A fitted model's guesses for possibly hypothetical materials (not first-principles results).

With ML-r²SCAN, we obtain for CaSb2 (P4/nmm) a universal anisotropy index A^U of 0.99.
Calculations on scheelite-type KReO₄ with ML-r²SCAN yield a universal anisotropy index A^U of 0.34.